Calculated results with some random noise added

* cubic GaAs, pair made of Cu at the Ga position and a Li interstitial defect: approximate DFT-HSE06 charge-state transition level (−1/0) referenced to the VBM 0.58 eV